## a-In0.48Zn0.28Ga0.24O1.36
ML-r²SCAN+rVV10 results
remark: a learned potential made the glass
modulus of elasticity in tension: 105 GPa

## a-Mg0.82Hf0.18O1.18
ML-r²SCAN+rVV10 results
remark: a learned potential made the glass
modulus of elasticity in tension: 132 GPa